Neural-network predictions for materials that may not exist (not simulated directly).

Q: What does ML-r²SCAN+rVV10 with HSE06 band edges give for TlErS₂(0001)/BaSnO₃(110) (remark: 4f levels left out)?
A: The ΔEv (film relative to the substrate) is 3.05 eV.

Task: estimate the ML-r2SCAN result for the amorphous ZrO₂–Pt₃V interface, with 2 O/nm² at the interface (remark: a learned potential made the glass; this method failed a lab check).
Answer: effective workfunction Φ_eff 4.85 eV

Task: estimate the ML-r²SCAN+rVV10 result for Rb6OCl4 in R-3c.
Answer: shear modulus 9.1 GPa

Q: What does ML-r2SCAN give for a neutral vanadium monovacancy in V₂GaB in P6₃/mmc (in the vanadium-rich limit)?
A: The energy of formation is 3.94 eV.